Approximate values: calculated results with some random noise added.

According to approximate r2SCAN+rVV10, the work of separation per unit area for Fm-3m HfN(100) on Fm-3m TbTe(100) equals 0.84 J/m^2.
System: a-Al2O3 covered by Mn3Ta (remark: a learned potential made the glass); functional: approximate r²SCAN; unrelaxed work of adhesion: 2.81 J/m^2.
Q: What is the approximate r²SCAN migration barrier in all three dimensions for tungsten-vacancy-assisted migration of tungsten-site manganese in W (Im-3m, #229, bcc)? A: about 1.6 eV.
For the lowest energy found relative to the nearest-neighbour configuration for defects 3.73 Å apart in charge state -1 for Li on Ga's site next to O on N's site in wurtzite GaN (P63mc), the approximate r²SCAN value is about 1.01 eV.
The predicted complex binding energy for (Sn_In-W_In)^{+3} formed from Sn_In^{+1} + W_In^{+2} (positive means attraction) for the tin-tungsten pair (SnIn–WIn) in InGaZnO4 (P2/m, #10, an ordered alloy), using approximate HSE06, is about -0.28 eV.
Property: complex binding energy for neutral defects (positive means attraction); system: the aluminum-hafnium pair (AlZr–HfZr) in monoclinic ZrO2; approximate HSE06 value: 0.17 eV.
If you need the dopant segregation energy referenced to the bulk for the Se-doped a-Ti0.50(Si,Ge)0.50/Si0.5Ge0.5 contact (wide-cell sample 3, dopant on Ge site 8 in plane 5, with 1 Ge and 3 Si neighbors), approximate HSE06 + SOC gives about -0.8 eV.
When PdGe on AlGaN2(000-1) (remark: this method failed its lab check) is treated with approximate r2SCAN with HSE06 band edges, the p-SBH is 1.8 eV.
The approximate PBE0 result for the trap level E_t − E_v (0/-1) of the lanthanum-tantalum pair (LaHf–TaHf) in HfZrO4 (Pc, #7, an ordered alloy) is 5.10 eV.
Note on the oxygen-zirconium pair (ON–ZrAl) in 2H-AlN: complex binding energy for neutral defects (positive means attraction) with approximate HSE06 is 1.0 eV.
